Surrogate-model predictions

Q: What does ML-estimated r2SCAN+rVV10 give for a tetragonal Pt2Si(101)/trigonal Li2ZrF6(10-10) stack (remark: this method failed a lab check: work of separation)?
A: The work of separation is 0.4 J/m².

Task: estimate the ML-estimated r2SCAN+rVV10 result for Pm-3m ThTe(111) on Fddd TiSi2(001).
Answer: work of separation 2.2 J/m²

Task: estimate the ML-estimated r2SCAN+rVV10 result for a tetragonal CuInSe2(101)/rhombohedral ZrCl2(0001) stack.
Answer: work of separation 0.2 J/m²

Task: estimate the ML-estimated r2SCAN+rVV10 result for a hexagonal Pd2Si(10-10)/tetragonal RbAlF4(111) stack (remark: this method failed a lab check: work of separation).
Answer: work of separation 0.4 J/m²